Estimated by a model fitted to DFT

We ran ML-predicted r2SCAN+rVV10 on the cubic ZrRu(110)/orthorhombic BiInO3(100) interface (remark: this method failed a lab check: work of separation) and found that its work of separation is 3.2 J m⁻².
We ran ML-predicted r2SCAN+rVV10 on the cubic SrPd2(100)/cubic Yb(111) interface and found that its work of separation is 2.4 J m⁻².
When the tetragonal FeNi(101)/orthorhombic Sr2Ta2O7(010) interface is calculated with ML-predicted r2SCAN+rVV10 (remark: this method failed a lab check: work of separation), the work of separation is 0.8 J m⁻².
We ran ML-predicted r2SCAN+rVV10 on the Mg(0001)–quartz-type GeO2(0001) interface (remark: this method failed a lab check: a work of adhesion's change between two substrates) and found that its work of separation is 0.4 J m⁻².
When the tetragonal YB4(001)/orthorhombic SrCaSn(100) interface is calculated with ML-predicted r2SCAN+rVV10 (remark: this method failed a lab check: work of separation), the work of separation is 2.6 J m⁻².
We ran ML-predicted r2SCAN+rVV10 on Fd-3m ZrMo2(110) on Fm-3m AgCl(110) (remark: this method failed a lab check: work of separation) and found that its work of separation is 2.7 J m⁻².
When the tetragonal Ta2Se(001)/tetragonal W5Si3(110) interface is calculated with ML-predicted r2SCAN+rVV10, the work of separation is 1.2 J m⁻².
We ran ML-predicted r2SCAN+rVV10 on the hexagonal Ti2AlN(0001)/rhombohedral KLaO2(10-14) interface (remark: this method failed a lab check: work of separation) and found that its work of separation is 0.9 J m⁻².
When P-3m1 Ag2F(01-11) on Cmcm BaPd(010) is calculated with ML-predicted r2SCAN+rVV10, the work of separation is 1.8 J m⁻².
We ran ML-predicted r2SCAN+rVV10 on the Mg(0001)–tetragonal zirconia-type HfO2(001) interface (remark: this method failed a lab check: a work of adhesion's change between two substrates) and found that its work of separation is 0.9 J m⁻².
When Pmmn Cu3Sn(001) on Fm-3m CaO(100) is calculated with ML-predicted r2SCAN+rVV10 (remark: this method failed a lab check: work of separation), the work of separation is 0.7 J m⁻².
When Pm-3n V3Sb(100) on C2/m TaAs2(20-1) is calculated with ML-predicted r2SCAN+rVV10, the work of separation is 3 J m⁻².
When the cubic Th(110)/orthorhombic BaPd(010) interface is calculated with ML-predicted r2SCAN+rVV10, the work of separation is 1.3 J m⁻².
We ran ML-predicted r2SCAN+rVV10 on Immm V3B4(001) on P42/mnm MgTa2O6(100) (remark: this method failed a lab check: work of separation) and found that its work of separation is 2 J m⁻².
We ran ML-predicted r2SCAN+rVV10 on the cubic NbC(100)/cubic V(100) interface and found that its work of separation is 3.8 J m⁻².
We ran ML-predicted r2SCAN+rVV10 on the cubic MgPd(111)/cubic Al(111) interface and found that its work of separation is 3.1 J m⁻².